Approximate values from a learned model for possibly hypothetical materials.

| Crystal | Symmetry | Theory | Result |
|---|---|---|---|
| HgSc2Ca4As2O14 | C2/c, No. 15 | ML-DFT (r2SCAN) | enthalpy of formation -2.47 eV per atom |
| SrIrP | P213 | ML-PBEsol with spin–orbit coupling | ρ(300 K) 51 micro-ohm cm |
| (010)-oriented CdZn2GeSe2S2 surface | Pmn2_1, No. 31 | ML-DFT (r2SCAN) | ionisation energy 5.51 eV |
| (10-10)-oriented Cd4Sb2O9 surface | P-3c1, No. 165 | ML-DFT (r2SCAN) | H2O adsorption energy (r2SCAN) -0.97 eV |